Machine-learning estimates, not calculations

alpha-aluminum(III) oxide (space group R-3c), lanthanum-aluminum pair (La$_\text{Al}$–Al$_\text{O}$) by ML-HSE06 => binding energy (positive if they attract) (Al_O(+1) + La_Al(0) → Al_O–La_Al(+1)) 1.53 eV